These calculated values have been blurred a little, so none is exact.

Evaluating the site energy w.r.t. the main interface site (substituting for Si, 1st Si0.5Ge0.5 atomic layer) for Be in place of Ge or Si at the interface of Si0.5Ge0.5 on Ge(001) (1.55×10¹⁴ per cm²) (remark: the alloy is an ordered stand-in) with approximate r²SCAN gives about 0.18 eV.
Using approximate r2SCAN+rVV10 with HSE06 band edges, we find that the Schottky barrier to the conduction band for the hexagonal nickel antimonide (0001)/tetragonal thallium indium ditelluride (211) contact (remark: this method failed a lab check: a barrier's change between two metals on one substrate) is 0.0 eV.
In the case of a C–Li defect pair (CN–LiAl) in wurtzite aluminium nitride (P6_3mc) (remark: C_N–Li_Al can rearrange into a lower defect), the association energy (positive means attraction) for neutral defects from approximate HSE06 is about 0.62 eV.
For a tetragonal silver gallium sulfide (101)/monoclinic lithium orthotantalate (001) stack, approximate r2SCAN+rVV10 with HSE06 band edges gives the band offset CBM(AgGaS2) − CBM(Li3TaO4) as about -1.21 eV.
For reference, the approximate HSE06 segregation energy from bulk Si0.5Ge0.5 for Al_Ge or Al_Si at the Si0.5Ge0.5/Si(110) interface (sheet concentration of 1.19×10¹⁴ atoms/cm²) (remark: the alloy is an ordered stand-in) is about 0.09 eV.
Here the metastable transition level (+5/+4) below E_c for a N–N defect pair (NO–NO) in anatase titanium(IV) oxide (remark: a level of N_O–N_O may be missing) is given by approximate HSE06 as about 3.41 eV.
The GB segregation energy E_seg per defect for a Σ13(320) grain boundary in Mo, second form, with C in hole 1 and C in hole 2 and H in hole 3, according to approximate r²SCAN, is -1.98 eV.
With the approximate r2SCAN+rVV10 with HSE06 band edges functional, the band offset VBM(GeSe) − VBM(MoSe2) for a molybdenum diselenide/germanium selenide heterobilayer (remark: this method failed a lab check: barrier for holes) works out to about 0.26 eV.
For a Bi–P defect pair (BiSi–PSi) in diamond cubic elemental silicon, the association energy (positive means attraction) for neutral defects expected from approximate HSE06 is 0.18 eV.
